{"compound": "Y₂Bi₄Te₃Se₆", "space_group": "P4₂/mnm", "method": "ML-HSE06 with spin-orbit coupling", "estimated band gap [eV]": 0.51}